Approximate values: calculated results with some random noise added.

Question: For a N atom occupying an O lattice site in MgO, what is the metastable (3+/2+) defect level below the bottom of the conduction band in approximate HSE06 hybrid DFT? Answer: 6.3 eV.
In the approximate HSE06 hybrid DFT description of F on O's site next to P on Si's site in HfSiO4 (I41/amd), the metastable (0/−) defect level below the bottom of the conduction band is about 0.61 eV.
Evaluating the metastable (0/−) defect level below the bottom of the conduction band for a vacancy on the Zn sublattice in InGaZnO₄ (P2/m, alloy with ordered site occupancy) with approximate HSE06 hybrid DFT gives 1.54 eV.
For a C–Zr defect pair (C(O)–Zr(Hf)) in ferroelectric orthorhombic HfO₂ (remark: C_O–Zr_Hf(+6) has rearranged away from the named sites; the host may rearrange around C_O–Zr_Hf(+6); C_O–Zr_Hf(+6) may not be converged), the metastable (6+/5+) defect level below the bottom of the conduction band expected from approximate HSE06 hybrid DFT is 2.58 eV.
